Machine-learning estimates for possibly hypothetical materials (not simulated directly).

- Ti2Ru9Zn in #123, neutral Ti-site vacancy (VTi), Ti-rich: ML-r2SCAN meta-GGA formation energy 4.01 eV
- GaZn2Be6 in I4/mmm, neutral Zn vacancy, Zn-rich: ML-r²SCAN+rVV10 formation energy 0.56 eV
- MgInO2 in #143: ML-r²SCAN+U electron effective mass 0.45 m_e
- bismuth calcium boron oxynitride glass (Bi0.67Ca0.21B0.12O0.881N0.343): ML-r²SCAN+rVV10 (remark: a learned potential made the glass) density 6.77 g/cm³
- LaRhGe3 in #223, (210) slab: ML-r2SCAN meta-GGA surface energy 0.97 J/m2
- AgAlS2(101) (I-42d)/BaGeF6(01-12) (R-3m) heterointerface: ML-r²SCAN+rVV10 with HSE06 band edges valence offset (film less substrate) 5.06 eV
- Ni2Pd4Zn5Sb2 in #166: ML-r2SCAN meta-GGA shear modulus 28.0 GPa
- RhGa on GaN(10-10): ML-r2SCAN meta-GGA interface energy 1.67 J/m²
- lithiophosphate-structured Li3PO4(110)/CuAu(101) interface: ML-r²SCAN+rVV10 with HSE06 band edges electron barrier 5.02 eV
- CrTiMoO6 in #102, (110) slab, from the bulk band edges: ML-r²SCAN+U ionization potential 6.38 eV
- La4Co3FeO12 in #2, (001) slab, from the bulk band edges: ML-r²SCAN+U ionization potential 4.98 eV
- CaMgZnPd in P3m1, (11-20) surface: ML-r2SCAN meta-GGA surface energy 0.90 J/m2
- Al0.46Mg0.31Si0.23Ox glass: ML-HSE06 hybrid DFT (remark: a learned potential made the glass) predicted gap with tail states 5.17 eV
- Li2HgCl4 in #65: ML-r²SCAN+rVV10 predicted band gap 2.89 eV
- largely disordered SrW on amorphous ZrO2: ML-r2SCAN meta-GGA (remark: a learned potential made the glass) unrelaxed work of separation 3.50 J/m²
- Ti0.52B0.35Al0.08Li0.05Ox glass: ML-r²SCAN with HSE06's shift (remark: a learned potential made the glass; this method failed a lab check) predicted Tauc gap 4.20 eV